Surrogate-model predictions

Crystal, Functional, Remark, Separation work [J m-2]
HoHg (110)/Si (110) interface, estimated r2SCAN+rVV10, this method failed a lab check: work of separation, 2.7
TaIr3 (100)/Mo2GaC (0001) interface, estimated r2SCAN+rVV10, -, 6.43
I4/mcm Mo5Si3(101) on Fd-3m YPt2(111), estimated r2SCAN+rVV10, -, 3.76
LuPd (110)/B (01-12) interface, estimated r2SCAN+rVV10, this method failed a lab check: work of separation, 3.7
Ti3AlN (100)/Tb (10-10) interface, estimated r2SCAN+rVV10, -, 2.5
Ba2ZnAs2 (010)/SiGe (110) interface, estimated r2SCAN+rVV10, -, 0.79
Ru (0001)/Ni3Se2 (01-12) interface, estimated r2SCAN+rVV10, -, 2.66
Au (100)/ScAl3N4 (010) [wurtzite (11-20)] interface, estimated r2SCAN+rVV10, this method failed a lab check: work of separation, 1.51